ML-r²SCAN gives Zr2Ge3Al (R32) a transverse acoustic velocity of 3.57 km/s.
ML-r2SCAN+SOC predicts that Na2ZnSe4 (#62) has a VB spin splitting of 0.00 meV.
ML-r2SCAN+U shifted to the HSE06 gap predicts that ScLaTeO6 (#163) has a predicted blueshift of the absorption onset from the bandgap of 0.309 eV.
ML-r²SCAN gives InGa3Ag6Pd4 (#147) an unscreened free-carrier plasma energy ħω_p of 5.93 eV.
ML-r²SCAN gives Ba2Zn6Ge3 (P-62m) a N(EF) of 0.222 per eV per atom.
ML-r²SCAN predicts that Zn4GaFe3Ni11 (#123) has a lowest Drude plasma frequency of 4.14 eV.
ML-r²SCAN gives La2ScVO7 (#11) (T = 300 K) a frequency ω at which the normalized cumulative κL reaches 90% of 299 1/cm.
ML-r²SCAN predicts that Y6RuZn5 (Immm) has a total density of states (TDOS) at EF of 0.68 per eV per atom.